# ML estimates for real and hypothetical materials (not simulated directly)

Compound, Symmetry, Method, Remark, Predicted band gap [eV]
TbCe3O4Cl4, "P4mm, #99", ML-r2SCAN+rVV10, 4f levels left out, 0.63
Hf3YSi2Ge2B4, "C2/m, #12", ML-GGA-PBEsol, -, 0.00